Estimated by a model fitted to DFT

The (Cu_i + F_O) complex in quartz (silicon dioxide) [P3_221, no. 154] was studied in surrogate HSE06 (remark: shallow levels aren't counted), where its (2+/0) thermodynamic transition level above the valence band edge equals 3.35 eV.
Within estimated HSE06, the (Ta_Zn + Mg_In) complex in monoclinic IGZO [P2/m, no. 10] (an ordered alloy) (remark: shallow levels aren't counted) is found to have a (2+/+) thermodynamic transition level above the valence band edge of 2.7 eV.
Within ML-predicted HSE06, the (Sr_Zr + La_Zr) complex in monoclinic ordered Hf0.5Zr0.5O2 [Pc, no. 7] (an ordered alloy) (remark: shallow levels aren't counted) is found to have a (+/0) thermodynamic transition level above the valence band edge of 0.6 eV.
The (Mn_i + S_C) complex in 4H-silicon carbide was studied in ML-predicted HSE06 (remark: shallow levels aren't counted), where its (+/0) thermodynamic transition level above the valence band edge equals 2.79 eV.
The (P_C + La_C) complex in diamond (carbon) was studied in estimated HSE06 (remark: shallow levels aren't counted), where its (0/2-) thermodynamic transition level above the valence band edge equals 5.3 eV.
Sc on Si's site next to a vacancy of N in β-Si3N4 [P63/m] was studied in ML-HSE06 (remark: shallow levels aren't counted), where its (2+/0) thermodynamic transition level above the valence band edge equals 1.06 eV.
Within ML-estimated HSE06, N on O's site next to Si on Sr's site in tetragonal SrTiO3 [I4/mcm] (remark: shallow levels aren't counted) is found to have a (+/-) thermodynamic transition level above the valence band edge of 3.1 eV.
The (Li_Al + I_O) complex in alpha-aluminium oxide was studied in ML-estimated HSE06 (remark: shallow levels aren't counted), where its (4+/3+) thermodynamic transition level above the valence band edge equals 0.67 eV.
Within surrogate HSE06, the (Zn_i + Zn_i) complex in wurtzite zinc(II) oxide (remark: shallow levels aren't counted) is found to have a (4+/2+) thermodynamic transition level above the valence band edge of 1.99 eV.
The (Co_i + Co_i) complex in silicon-I was studied in estimated HSE06 (remark: shallow levels aren't counted), where its (2+/+) thermodynamic transition level above the valence band edge equals 0.64 eV.
Within ML-HSE06, the (In_Hf + C_Hf) complex in m-hafnium dioxide (remark: shallow levels aren't counted) is found to have a (2+/+) thermodynamic transition level above the valence band edge of 0.5 eV.
Within ML-predicted HSE06, the (Mn_i + Sb_Si) complex in tetragonal hafnium orthosilicate [I4_1/amd, no. 141] (remark: shallow levels aren't counted) is found to have a (2-/4-) thermodynamic transition level above the valence band edge of 7.14 eV.
Within ML-estimated HSE06, As on Ga's site next to interstitial Co in zinc-blende GaAs [F-43m] (remark: shallow levels aren't counted) is found to have a (2+/+) thermodynamic transition level above the valence band edge of 0.16 eV.
The (F_i + Sb_Si) complex in zincblende Si0.5Ge0.5 [F-43m, no. 216] (an ordered alloy) was studied in estimated HSE06 (remark: shallow levels aren't counted), where its (2+/0) thermodynamic transition level above the valence band edge equals 0.01 eV.
Within estimated HSE06, Be on In's site next to Ca on In's site in bixbyite In2O3 [Ia-3] (remark: shallow levels aren't counted) is found to have a (-/2-) thermodynamic transition level above the valence band edge of 1.78 eV.
The (O_Mg + Be_Mg) complex in cubic magnesia [Fm-3m, no. 225] was studied in surrogate HSE06 (remark: shallow levels aren't counted), where its (3+/2+) thermodynamic transition level above the valence band edge equals 0.04 eV.
Sr on Zr's site next to interstitial Fe in monoclinic ZrO2 [P21/c] was studied in ML-predicted HSE06 (remark: shallow levels aren't counted), where its (3+/+) thermodynamic transition level above the valence band edge equals 0.61 eV.
The (S_N + Nb_Al) complex in 2H-aluminum nitride was studied in ML-predicted HSE06 (remark: shallow levels aren't counted), where its (0/-) thermodynamic transition level above the valence band edge equals 4.87 eV.
Within ML-HSE06, the (Fe_i + Al_Ga) complex in wurtzite gallium(III) nitride [P6_3mc, no. 186] (remark: shallow levels aren't counted) is found to have a (3+/2+) thermodynamic transition level above the valence band edge of 0.13 eV.
Sr on Si's site next to interstitial Fe in Si2N2O [Cmc21] was studied in ML-HSE06 (remark: shallow levels aren't counted), where its (2+/+) thermodynamic transition level above the valence band edge equals 0.13 eV.
Ag on Ge's site next to Ca on Ge's site in alpha-quartz GeO2 [P3121] was studied in ML-predicted HSE06 (remark: shallow levels aren't counted), where its (+/0) thermodynamic transition level above the valence band edge equals 1.34 eV.
Within estimated HSE06, Cu on Ga's site next to interstitial Li in beta-Ga2O3 [C2/m] (remark: shallow levels aren't counted) is found to have a (2+/+) thermodynamic transition level above the valence band edge of 0.23 eV.
The (Sb_Ce + Al_Ce) complex in ceria (cerium(IV) oxide) was studied in ML-HSE06 (remark: shallow levels aren't counted), where its (0/2-) thermodynamic transition level above the valence band edge equals 2.98 eV.
The (Cu_i + Na_B) complex in h-boron nitride [P6_3/mmc, no. 194] was studied in ML-predicted HSE06 (remark: shallow levels aren't counted), where its (+/0) thermodynamic transition level above the valence band edge equals 1.58 eV.